Q: What does ML-r2SCAN give for a dilute Ge solute in W (Pm-3n)?
A: The ΔH_sol (elemental solute reference) is 0.83 eV.